Values estimated by a neural network for real and hypothetical materials (not calculations):

- hexagonal MoS2 (0001) on cubic LaMg2 (110): ML-r²SCAN+rVV10 (remark: this method failed a lab check) W_sep 1.21 J m⁻²
- 1T'-MoTe2 (001) on rhombohedral BiFeO3 (11-20): ML-r²SCAN+rVV10 (remark: this method failed a lab check) W_sep 0.36 J m⁻²
- perovskite CaSnO3 (001) on cubic Ti2C (100): ML-r²SCAN+rVV10 (remark: this method failed a lab check) W_sep 3.61 J m⁻²
- Pnma Ni2Si(100) on Fm-3m Al(110), fit 3: ML-r²SCAN+rVV10 (remark: this method failed a lab check) W_sep 3.72 J m⁻²
- cubic CsCl (100) on cubic BP (110): ML-r²SCAN+rVV10 (remark: this method failed a lab check) W_sep 0.21 J m⁻²
- pyrite-type RuTe2 (100) on rock-salt MgO (100): ML-r²SCAN+rVV10 (remark: this method failed a lab check) W_sep 0.39 J m⁻²
- Pbcn Mo2C(010) on R-3m SrSn2As2(0001): ML-r²SCAN+rVV10 (remark: this method failed a lab check) W_sep 1.82 J m⁻²
- I4/mmm Ba4Sb2O(001) on Im-3m W(110): ML-r²SCAN+rVV10 (remark: this method failed a lab check) W_sep 1.57 J m⁻²
- tetragonal MnGa (001) on MoSn2 (001) [Pnma]: ML-r²SCAN+rVV10 (remark: this method failed a lab check) W_sep 3.21 J m⁻²
- P213 CoSi(100) on P4/mmm CoPt(100), fit 3: ML-r²SCAN+rVV10 (remark: this method failed a lab check) W_sep 4.07 J m⁻²
- hexagonal MoTe2 (0001) on rhombohedral Ti5Al2C3 (0001): ML-r²SCAN+rVV10 (remark: this method failed a lab check) W_sep 1.86 J m⁻²
- Fm-3m SnTe(111) on P4/nmm SrTiN2(001): ML-r²SCAN+rVV10 (remark: this method failed a lab check) W_sep 0.75 J m⁻²
- tetragonal Zn3P2 (100) on cubic Mo3Si (100), coincidence cell 2: ML-r²SCAN+rVV10 (remark: this method failed a lab check) W_sep 2.95 J m⁻²
- Pmmn CuTe(001) on P21/c BaO2H2(001): ML-r²SCAN+rVV10 (remark: this method failed a lab check) W_sep 0.28 J m⁻²
- Fm-3m TaN(100) on I41/amd TiO2(112): ML-r²SCAN+rVV10 (remark: this method failed a lab check) W_sep 1.86 J m⁻²
- fcc Pt (111) on bcc W (100): ML-r²SCAN+rVV10 (remark: this method failed a lab check) W_sep 5.76 J m⁻²